Within ML-r2SCAN+rVV10, non-crystalline Ti16.9Zr14.5Al2.4O66.3 (remark: a learned potential made the glass) is found to have a Young's modulus of 133 GPa.

Within ML-r2SCAN, Ti2Nb5 in C2/m is found to have a predicted band gap of 0.00 eV.

Within ML-r2SCAN, Sr2Ga4Au11 in C2/m is found to have an energy of formation of -0.40 eV/atom.

a-ZrO2 with a crystalline Ir3Cu overlayer, interfacial oxygen 7 nm⁻² was studied in ML-r2SCAN (remark: a learned potential made the glass; this method failed a lab check), where its effective work function equals 5.83 eV.

Within ML-r2SCAN+rVV10, orthorhombic GeSe(100) on top of cubic CdTe(110) (remark: this method failed a lab check) is found to have a work of separation of 0.24 J/m².

Sc at infinite dilution in La in P6_3/mmc was studied in ML-r2SCAN, where its heat of solution from its element equals 0.28 eV.

Within ML-r2SCAN, the N_Tb + Tb_N antisite pair in Tb3N in Pm-3n (charge: 0) is found to have an energy to exchange two nearby atoms of 7.04 eV.

Within ML-r2SCAN, the Mo3Os–c-BN(001) interface is found to have an interface energy of 4.08 J/m².

Within ML-r2SCAN+rVV10, cubic TiRu(111) on top of hexagonal Ru(10-10), coincidence cell 2 (remark: this method failed a lab check) is found to have a work of separation of 5.54 J/m².

Within ML-r2SCAN+rVV10, W(110) bonded to Sr-terminated orthorhombic perovskite-type SrHfO3(010) (remark: this method failed a lab check) is found to have a work of separation of 1.18 J/m².

Fm-3m Pd(110) on P21/c CaTiSiO5(100) was studied in ML-r2SCAN+rVV10 with HSE06 band edges (remark: this method failed a lab check), where its electron barrier equals 0.91 eV.

the a-SiO2/a-HfO2 interface with Ge–Zr oxide interlayer (cation ratio 50:50) was studied in ML-r2SCAN (remark: a learned potential made the glass; this method failed a lab check; the HfO2 is largely crystalline), where its threshold shift equals -0.083 V.

Within ML-r2SCAN+rVV10, Na3PaS4 in Cmmm is found to have a mean lattice thermal conductivity with one isotope of each element at 300 K by the Boltzmann equation in r2SCAN of 2.75 W/(m K).

Ag(001) bonded to β-YF3-type YF3(111) was studied in ML-r2SCAN+rVV10 with HSE06 band edges, where its electron barrier equals 4.05 eV.

amorphous Si88Ti12 oxynitride with 5% N was studied in ML-r2SCAN (remark: a learned potential made the glass), where its formation energy equals -2.83 eV/atom.

Within ML-r2SCAN+rVV10, 2L-MnBi2Se4 (remark: this method failed a lab check) is found to have a work of separation of 0.296 J/m².

HgO/Cd0.1875Zn0.8125O on Cd0.1875Zn0.8125O(10−10) was studied in ML-HSE06+SOC (remark: this method failed a lab check), where its electron barrier from the first layer into the second equals 0.51 eV.

Within ML-r2SCAN+rVV10, TlAlSiTe4 in I-4 is found to have a hole mass of 0.76 m_e.

F(O) in C16H12K2O6 in P2_1/c was studied in ML-r2SCAN+rVV10 with HSE06 band edges (remark: further charges may be stable), where its transition level above valence band (0/-1) equals 4.55 eV.

P6222 NbSi2(0001) on R-3 Y6WO12(01-12) was studied in ML-r2SCAN+rVV10 with HSE06 band edges (remark: this method failed a lab check), where its electron barrier equals 0.71 eV.

Within ML-r2SCAN, a (110) slab of NaLa2AgO4 in P2_1 is found to have a surface energy of 0.70 J/m2.

Within ML-r2SCAN with HSE06 band edges, Li(i) in Li5PO5 in C2/m (remark: further charges may be stable) is found to have a transition level above valence band (+1/0) of 6.08 eV.

In0.125Ga0.875As0.8125P0.1875/In0.1875Al0.625Ga0.1875P on AlP0.75Sb0.25(001) was studied in ML-HSE06+SOC (remark: this method failed a lab check), where its electron barrier from the first layer into the second equals -0.03 eV.

Ge/In0.4375Ga0.5625As0.8125P0.1875 grown on Ge(110) was studied in ML-HSE06+SOC (remark: this method failed a lab check), where its hole barrier from the first layer into the second equals 0.46 eV.